Properties predicted by machine learning for known or invented materials (not calculations)

We ran ML-r2SCAN+rVV10 on melt-quenched amorphous Ge<sub>25</sub>As<sub>25</sub>Se<sub>50</sub> (remark: a learned potential made the glass) and found that its ΔE<sub>form</sub> is -0.10 eV/atom.
We ran ML-r2SCAN+rVV10 on amorphous B71Na29 oxide (remark: a learned potential made the glass) and found that its ΔE<sub>form</sub> is -2.49 eV/atom.
When melt-quenched amorphous 39.3GeO<sub>2</sub>-29.2SiO<sub>2</sub>-12.4In<sub>2</sub>O<sub>3</sub>-19.1SnO<sub>2</sub> (mol%) is calculated with ML-r2SCAN+rVV10 (remark: a learned potential made the glass), the ΔE<sub>form</sub> is -2.03 eV/atom.
We ran ML-r2SCAN+rVV10 on melt-quenched amorphous LuO<sub>0.203</sub>N<sub>0.865</sub> (remark: a learned potential made the glass) and found that its ΔE<sub>form</sub> is -1.96 eV/atom.
When a-Mo<sub>87</sub>P<sub>13</sub> is calculated with ML-r2SCAN (remark: a learned potential made the glass), the ΔE<sub>form</sub> is 0.11 eV/atom.
When melt-quenched amorphous 88.3SnO<sub>2</sub>-10.2HfO<sub>2</sub>-1.5In<sub>2</sub>O<sub>3</sub> (mol%) is calculated with ML-r2SCAN+rVV10 (remark: a learned potential made the glass), the ΔE<sub>form</sub> is -1.93 eV/atom.
We ran ML-r2SCAN+rVV10 on melt-quenched amorphous 35.1Ta<sub>2</sub>O<sub>5</sub>-17.6Al<sub>2</sub>O<sub>3</sub>-29HfO<sub>2</sub>-18.3SiO<sub>2</sub> (mol%) (remark: a learned potential made the glass) and found that its ΔE<sub>form</sub> is -3.17 eV/atom.
When a-Ti<sub>44</sub>Zr<sub>28</sub>Ca<sub>28</sub> is calculated with ML-r2SCAN (remark: a learned potential made the glass), the ΔE<sub>form</sub> is 0.27 eV/atom.
We ran ML-r2SCAN+rVV10 on melt-quenched amorphous 56BaO-44TiO<sub>2</sub> (mol%) (remark: a learned potential made the glass) and found that its ΔE<sub>form</sub> is -3.32 eV/atom.
We ran ML-r2SCAN+rVV10 on amorphous Nb18S82 (remark: a learned potential made the glass) and found that its ΔE<sub>form</sub> is -0.33 eV/atom.
When melt-quenched amorphous As<sub>12</sub>Te<sub>34</sub>In<sub>54</sub> is calculated with ML-r2SCAN+rVV10 (remark: a learned potential made the glass), the ΔE<sub>form</sub> is -0.22 eV/atom.
We ran ML-r2SCAN+rVV10 on amorphous Ta67Nb25Co8 oxide (remark: a learned potential made the glass) and found that its ΔE<sub>form</sub> is -2.93 eV/atom.
When melt-quenched amorphous 75.8BaO-24.2Ga<sub>2</sub>O<sub>3</sub> (mol%) is calculated with ML-r2SCAN+rVV10 (remark: a learned potential made the glass), the ΔE<sub>form</sub> is -2.65 eV/atom.
When amorphous Te39Ge29P5Se27 is calculated with ML-r2SCAN+rVV10 (remark: a learned potential made the glass), the ΔE<sub>form</sub> is -0.01 eV/atom.
We ran ML-r2SCAN+rVV10 on melt-quenched amorphous Si<sub>0.59</sub>B<sub>0.41</sub>O<sub>1.113</sub>N<sub>0.455</sub> (remark: a learned potential made the glass) and found that its ΔE<sub>form</sub> is -2.19 eV/atom.
We ran ML-r2SCAN+rVV10 on amorphous Si33La30B25Ti12 oxide (remark: a learned potential made the glass) and found that its ΔE<sub>form</sub> is -3.19 eV/atom.
When a-Fe<sub>67</sub>Co<sub>20</sub>Mg<sub>13</sub> is calculated with ML-r2SCAN (remark: a learned potential made the glass), the ΔE<sub>form</sub> is 0.09 eV/atom.
When amorphous Si59Al29Zr12 oxide is calculated with ML-r2SCAN+rVV10 (remark: a learned potential made the glass), the ΔE<sub>form</sub> is -3.08 eV/atom.
When melt-quenched amorphous Ge<sub>27</sub>Te<sub>41</sub>Se<sub>15</sub>As<sub>17</sub> is calculated with ML-r2SCAN+rVV10 (remark: a learned potential made the glass), the ΔE<sub>form</sub> is 0.02 eV/atom.
When amorphous Ag49B38Y13 oxide is calculated with ML-r2SCAN+rVV10 (remark: a learned potential made the glass), the ΔE<sub>form</sub> is -1.96 eV/atom.
We ran ML-r2SCAN+rVV10 on melt-quenched amorphous 85.1HfO<sub>2</sub>-10.9Ta<sub>2</sub>O<sub>5</sub>-4Nb<sub>2</sub>O<sub>5</sub> (mol%) (remark: a learned potential made the glass) and found that its ΔE<sub>form</sub> is -3.53 eV/atom.
When melt-quenched amorphous Si<sub>0.71</sub>Y<sub>0.29</sub>O<sub>1.396</sub>N<sub>0.306</sub> is calculated with ML-r2SCAN+rVV10 (remark: a learned potential made the glass), the ΔE<sub>form</sub> is -2.85 eV/atom.
When melt-quenched amorphous Si<sub>45</sub>Ni<sub>37</sub>H<sub>10</sub>O<sub>8</sub> (mass density 2.369 g cm⁻³) is calculated with ML-r2SCAN+rVV10 (remark: a learned potential made the glass), the ΔE<sub>form</sub> is -0.31 eV/atom.
We ran ML-r2SCAN+rVV10 on melt-quenched amorphous 60.3HfO<sub>2</sub>-25.4TiO<sub>2</sub>-5.8Y<sub>2</sub>O<sub>3</sub>-8.5SiO<sub>2</sub> (mol%) (remark: a learned potential made the glass) and found that its ΔE<sub>form</sub> is -3.60 eV/atom.